ML estimates for real and hypothetical materials (not first-principles results).

ML-DFT (r2SCAN) run on crystalline Ag3Re–a-SiO2 interface (remark: a learned potential made the glass; this method failed a lab check) finished: effective work function = 4.09 eV
ML-DFT (r2SCAN) run on melt-quenched amorphous Hf–Si–La–O (23.4 at.% Hf, 7.4 at.% Si, 3 at.% La and 66.2 at.% O) (remark: a learned potential made the glass) finished: ε(0) = 15.4
ML-DFT (r2SCAN) run on In3Pt–a-ZrO2 interface (remark: a learned potential made the glass; this method failed a lab check) finished: effective work function = 4.00 eV
ML-r²SCAN+rVV10 with HSE06 band edges run on Al (111) coating on SiO2 (100) (rutile type) finished: Schottky barrier height for electrons = 2.10 eV
ML-r²SCAN+rVV10 run on Y (0001) coating on Zr-terminated orthorhombic perovskite-type CaZrO3 (010) (remark: this method failed a lab check) finished: work of separation = 2.06 J m⁻²
ML-r²SCAN with HSE06 band edges run on LiBeN (P21/c), Zn on Li's site (remark: further charges may be stable) finished: charge-state transition level (0/1-) referenced to the VBM = 3.48 eV
ML-r²SCAN+rVV10 run on Re (0001) coating on C-terminated antiperovskite-type Ti3AlC (001) (remark: this method failed a lab check) finished: work of separation = 4.36 J m⁻²
ML-r²SCAN+rVV10 run on amorphous Si61Al28Mo11 oxide (remark: a learned potential made the glass) finished: volumetric mass density = 2.69 g/cm^3
ML-DFT (r2SCAN) run on zirconium copper gallium germanide (ZrCuGaGe) (Pmmm), (011) surface plane finished: work function φ = 4.23 eV
ML-DFT (r2SCAN) run on RuIr2Be3MgCa2 (R-3m) finished: shear modulus of elasticity = 35.9 GPa
ML-r²SCAN+rVV10 with HSE06 band edges run on I4/mcm Mo5Si3(100) on P63/mmc MoS2(0001) (remark: this method failed a lab check) finished: Schottky barrier height for electrons = 0.57 eV
an ML model of the study of adsorption in HSE06+D4 (starting from r²SCAN+rVV10's structures) run on aluminum cadmium telluride (Al3CdTe4) (P-43m), (110) surface plane finished: energy of adsorption of oxygen from D4-corrected HSE06 = -1.14 eV